Neural-network predictions for possibly hypothetical materials

amorphous Hf0.8Zr0.2O2 on InSb / ML-r2SCAN with hybrid band edges (remark: a learned potential made the glass; this method failed a lab check) / CBO (insulator relative to the semiconductor) 3.12 eV
R$\bar{3}$m SrZrN$_{2}$(10$\bar{1}$4)/I4$_{1}$/amd CaCrO$_{4}$(101) stack / ML-r2SCAN+rVV10 (remark: this method failed a lab check) / W$_{sep}$ 1.02 J/m2
Mg3Ru on amorphous HfO2 / ML-r2SCAN (remark: a learned potential made the glass; this method failed a lab check) / EWF 3.26 eV
In31RuO32 [I4mm], Ru and In on each other's sites, charge: 0 / ML-r2SCAN / formation energy of a pair of neighbouring anti-site defects 1.70 eV
cadmium diphosphate [C2/c] / ML-GW (G₀W₀@r2SCAN) / predicted E$_{gap}$ 6.08 eV
Ir(111) in contact with MgCO$_{3}$(10$\bar{1}$4) (calcite type) / ML-r2SCAN+rVV10 with HSE06 band edges / Schottky barrier height for electrons 3.35 eV
TiIrB$_{3}$ [Cmcm], neutral Ti vacancy, Ti-rich limit / ML-r2SCAN / formation energy E$_{f}$ 3.29 eV
BaAg$_{2}$MgV$_{2}$O$_{8}$ [P$\bar{3}$], Cl at the O position / ML-r2SCAN with HSE06 band edges (remark: further charges may be stable) / acceptor ionization energy (0/1-) 3.85 eV
BaPtTeO$_{6}$ [P312] / ML-r2SCAN / optical dielectric constant calculated with r2SCAN 4.01
Gd$_{2}$UHfO$_{8}$ [Pmm2] / ML-HSE06 / predicted E$_{gap}$ 3.10 eV
Ag$_{3}$ZnF$_{6}$ [P2$_{1}$/c] / ML-r2SCAN / effective mass of electrons 14.2 m₀
Ac$_{2}$U$_{2}$O$_{7}$ [Fd$\bar{3}$m] / ML-r2SCAN+U+rVV10 and HSE06 / low-frequency dielectric constant 20.4
CdMgSe (31.25% Cd)/ZnSTe (62.5% Te) heterojunction, (001) orientation, at the in-plane lattice constant of InP / ML-HSE06+SOC (remark: this method failed a lab check) / CBO (second layer relative to the first layer) 0.28 eV
a-Se$_{0.36}$As$_{0.34}$Sb$_{0.3}$ / ML-r2SCAN+rVV10 (remark: a learned potential made the glass) / volumetric mass density 5.18 g/cc
a-As$_{0.52}$Se$_{0.35}$Te$_{0.13}$ / ML-r2SCAN with HSE06's shift (remark: a learned potential made the glass; this method failed a lab check) / predicted Tauc bandgap E$_{g}$ 1.12 eV
Fm$\bar{3}$m NbN(100) on P$\bar{3}$m1 BaMg$_{2}$As$_{2}$(0001) / ML-r2SCAN+rVV10 with HSE06 band edges (remark: this method failed a lab check) / Schottky barrier height for electrons 0.33 eV
HfSe [P4/nmm] / ML-r2SCAN+D4 / G 46.5 GPa
Ag$_{3}$Ga$_{2}$Te$_{5}$ [Imm2] / ML-r2SCAN / G 12.8 GPa
P63/mmc La(0001) on P2/c Lu2WO6(100) / ML-r2SCAN+rVV10 with HSE06 band edges (remark: this method failed a lab check) / Schottky barrier height for electrons 0.38 eV
GaAlSe$_{2}$ [R3], (11$\bar{2}$0) surface plane / ML-r2SCAN+rVV10 / ionisation energy 5.59 eV
thallium indium telluride [I4/mcm], (100) surface plane / ML-r2SCAN+rVV10 / ionisation energy 5.55 eV
TiSiAg2Bi2O8 [P2/c] / ML-r2SCAN+rVV10, without spin-orbit coupling, averaged at 300 K, over all directions / mean hole effective mass m$_{h}$* 3.17 m₀
LaNdRhIrO$_{6}$ [R3] / ML-r2SCAN / low-frequency dielectric constant 21.1
TiVInRh$_{2}$ [C2] / ML-r2SCAN / free-carrier plasma frequency 1.58 eV